Provenance: each value below was estimated by a machine-learned model emulating the named method, and none was calculated or measured. Some random noise has been added.

Property: total association energy (energy released when the vacancy and all dopants come together, all species neutral); system: the vacancy-dopant cluster InZn2V in germanium; ML-HSE06 value: 2.94 eV.
With the ML-HSE06 functional, the binding energy for the first-neighbour pair formed by As at a site normally held by Si and Ru substituting for Ge in SiGe (F-43m) (remark: all defects neutral) works out to 1.7 eV.
With the ML-HSE06 functional, the pairwise binding energy for the first-neighbour pair formed by substitutional Nb on the Ge site and Ta at a site normally held by Ge in SiGe (F-43m) (remark: all defects neutral) works out to 0.77 eV.
For the binding energy (neutral pair relative to its separate neutral parts, positive if bound) for Ni at an interstitial site and one C atom in an interstitial position side by side in Si (Fd-3m), the ML-HSE06 value is about 1.27 eV.
The ML-HSE06 neutral-state binding energy for Li at a site normally held by Ge immediately neighbouring substitutional Co in Ge is 1.0 eV.
We consider a complex of one vacancy and two Be on adjoining lattice sites in Si (Fd-3m) after capturing an interstitial Fe atom (remark: all defects neutral), for which the ML-HSE06 binding energy of the added interstitial is 2.3 eV.
